formula, symmetry, system, functional, remark, result
LiAlTiSiO6, Cm, -, ML-DFT (PBEsol), without LO-TO splitting, maximum zone-center phonon frequency (no LO-TO splitting) 958 cm^-1
NiB2, P6/mmm, "Ni and B on each other's sites, charge: 0", ML-r2SCAN meta-GGA, -, ΔE for site exchange of a nearby atom pair 2.52 eV
InAs0.125P0.875/Al0.125Ga0.875As0.1875Sb0.8125 on InP(110), -, -, ML-HSE06+SOC, this method failed a lab check, VBO (InAs0.125P0.875 − Al0.125Ga0.875As0.1875Sb0.8125) -1.01 eV
Zn0.59Pb0.35Si0.06O1.06 glass, -, -, ML-r2SCAN meta-GGA, a learned potential made the glass, static dielectric constant 15.8
Ge0.25Te0.63Se0.12 glass, -, -, ML-r²SCAN+D3, a learned potential made the glass, formation energy E_f 0.03 eV atom⁻¹
Al2CTe, I-42d, -, ML-r2SCAN meta-GGA, -, clamped-ion dielectric permittivity ε(∞) 8.5
YRh2(111) [Fd-3m] deposited on LuNbO4(110) [C2/c], -, -, ML-r²SCAN+rVV10, this method failed a lab check, ideal work of separation (W_sep) 2.28 J m-2
C6H4N2O2S3, P2_1/c, -, ML-r²SCAN+rVV10, -, electron band mass 5.4 m₀
R3m GeTe(11-20) on I4/mmm Ca4P2O(001), -, -, ML-r²SCAN+rVV10, this method failed a lab check, ideal work of separation (W_sep) 0.73 J m-2
Cs6Li2AlSb3As2, P-1, -, ML-r²SCAN+rVV10, -, modulus of rigidity 7.5 GPa
Co4Rh3Ir9, P-42m, (112) slab, ML-r2SCAN meta-GGA, -, surface energy 2.45 J m-2
C15H21BrO, P2_1, -, ML-r2SCAN meta-GGA, -, low-frequency dielectric constant 3.66
amorphous Fe53S47 oxide, -, -, ML-r2SCAN meta-GGA, a learned potential made the glass, predicted band gap including tail states 2.74 eV
Zn3BeTe4, I-42m, iron substitutional on beryllium, ML-HSE06 hybrid DFT, further charges may be stable, trap level Et − Ev (0/-1) 1.76 eV
InAl4Sb5, Imm2, "neutral vacancy on the antimony sublattice, Sb-rich", ML-r²SCAN+rVV10, -, formation enthalpy 3.22 eV
Si0.09Sb0.09Te0.82 glass, -, -, ML-r²SCAN+rVV10, a learned potential made the glass, ΔEf 0.07 eV atom⁻¹
Li4CrO5, C2/c, -, ML-r2SCAN meta-GGA, -, predicted bandgap 1.23 eV
Y2F3, Cc, (010) slab, ML-r²SCAN+rVV10, -, E_vac − E_VBM 3.41 eV
TlHZrO2, Pnna, F on O's site, ML-DD-RSH-CAM, further charges may be stable, trap level Et − Ev (+1/0) 3.19 eV
SrAl3Zn12Ge, P63/mmc, -, ML-r2SCAN meta-GGA, -, compression modulus 78 GPa
single-layer WSe2/Td-MoTe2, -, -, ML-r²SCAN+rVV10, -, work of adhesion W_adh for rigid separation 0.27 J m-2
amorphous Si51Ta49 oxide, -, -, ML-r2SCAN meta-GGA, a learned potential made the glass, static dielectric constant 8.8
LiCuZn4Ga2O8, Pm, -, ML-HSE06 hybrid DFT, -, predicted bandgap 1.41 eV
MgAg14Sb, Fmm2, -, ML-HSE06 hybrid DFT, -, predicted bandgap 0.00 eV